Properties predicted by machine learning for known or invented materials (not simulated directly).

| Crystal | Symmetry | Theory | Result |
|---|---|---|---|
| RuAl (110)/BaO-terminated cubic perovskite-structured BaZrO3 (001) interface | - | ML-r2SCAN+rVV10 with HSE06 band edges | n-type barrier height 1.66 eV |
| triclinic OsClF3 | P-1 | ML-r2SCAN+rVV10 | average electron effective mass 14.7 m_e |